Neural-network predictions for real and hypothetical materials

[ML-r²SCAN] BaPt [Pnma]: lowest bulk plasmon energy = 8.2 eV
[ML-r²SCAN] MgAl2Ge [I4/mmm]: lowest bulk plasmon energy = 15.4 eV
[ML-r²SCAN] Sn4AuMg3Ba2 [P-4m2]: lowest bulk plasmon energy = 11.2 eV
[ML-r²SCAN] AlAgZn [Imma]: lowest bulk plasmon energy = 12.4 eV
[ML-r²SCAN] AuPt2ScBa [Pm]: lowest bulk plasmon energy = 10.2 eV
[ML-r²SCAN] Al7ZnRh4 [P-3m1]: lowest bulk plasmon energy = 19.1 eV
[ML-r²SCAN] Cu5S2Se2 [I4/m]: lowest bulk plasmon energy = 2.1 eV
[ML-r²SCAN] Rh4TaZn3 [R-3m]: lowest bulk plasmon energy = 15.4 eV
[ML-r²SCAN] Rh2Fe3Zn5Hf2La3 [Fmmm]: lowest bulk plasmon energy = 13.0 eV
[ML-r²SCAN] PtBe9Zr3 [P-421m]: lowest bulk plasmon energy = 18.1 eV
[ML-r²SCAN] W7V [I4/mmm]: lowest bulk plasmon energy = 14.8 eV
[ML-r²SCAN] Ca2HfCu4Si4 [Immm]: lowest bulk plasmon energy = 15.8 eV
[ML-r²SCAN] BiAlAs2 [R-3c]: lowest bulk plasmon energy = 16.2 eV
[ML-r²SCAN] In6Pt4La [I-42m]: lowest bulk plasmon energy = 12.2 eV
[ML-r²SCAN] Ga3Cu2Sc3 [P-62m]: lowest bulk plasmon energy = 14.2 eV
[ML-r²SCAN] Mn7Ga2Ni12 [P-6]: lowest bulk plasmon energy = 14.2 eV